Estimates for ideal, clean interfaces

Q: What does ML-estimated r²SCAN+rVV10 give for P21/m NbSe3(001) on Fm-3m LaH2(110)?
A: The work of separation is 1.73 J m⁻².

Q: What does ML-estimated r²SCAN+rVV10 give for the TiGe2 (010)/YSi (001) interface?
A: The work of separation is 1.92 J m⁻².

Task: estimate the ML-estimated r²SCAN+rVV10 result for the As (0001)/TaB (010) interface.
Answer: work of separation 2.91 J m⁻²

Q: What does ML-estimated r²SCAN+rVV10 give for the Nb4O5 (100)/YPtSb (110) interface (remark: this method failed a lab check: work of separation)?
A: The work of separation is 2.75 J m⁻².